At the ML-DFT-r2SCAN level, PdNa2F4 (P21/c) (at a temperature of 300 K) shows an isotope-pure lattice thermal conductivity (LTC) of 2.14 W/(m K). At the ML-DFT-r2SCAN level, amorphous Al60La23Sc17 oxynitride with 27% N (remark: a learned potential made the glass) shows a formation energy of -2.77 eV/atom. According to ML-DFT-r2SCAN, a-Hf0.77Ta0.23O2.12 (remark: a learned potential made the glass) has a DC dielectric constant of 19.3. According to ML-r2SCAN with HSE06's shift, a-Ti0.56Si0.44Ox (remark: a learned potential made the glass; this method failed a lab check) has a predicted Eg (Tauc) of 4.42 eV. According to ML-DFT-r2SCAN, calcium wolframate (100) (Cmce) has a surface formation energy of 0.43 J/m². At the ML-r2SCAN+rVV10 with HSE06 band edges level, Cs_P in LiCs2PSe4 (Fddd) (at the chemical potential limit most favorable to the defect) (remark: further charges may be stable) shows an E_form (EF at midgap) of 2.82 eV. According to ML-DFT-r2SCAN, the a-ZrO2–largely disordered HfPt interface, with 4.5 interfacial O atoms per nm² (remark: a learned potential made the glass) has a rigid work of separation of 4.56 J/m². At the ML-DFT-r2SCAN level, PrZnSnPd (Pmna) shows a resistivity ρ at 300 K of 45.7 micro-ohm cm. According to ML-r2SCAN+rVV10, neutral v_Te in BiIn3Te6 (Cmc21) (Te-rich) has a formation enthalpy of 1.23 eV. According to ML-r2SCAN with HSE06 band edges, P_As in Sn4Cd3ZnAs4P4 (I212121) (at the chemical potential limit most favorable to the defect) (remark: further charges may be stable) has an E_form (EF at midgap) of -0.05 eV. According to ML-r2SCAN+U and HSE06, VNa2O2F (Pnma) has a high-frequency dielectric constant ε∞ of 3.13. According to ML-DFT-HSE06, RhY4I5 (C2/m) has a predicted Eg of 0.00 eV.